Ir<sub>5</sub>Cr<sub>2</sub>Co [Fmm2] was studied in ML-r2SCAN meta-GGA, where its product of resistivity and mean free path equals 11 ×10⁻¹⁶ Ω m².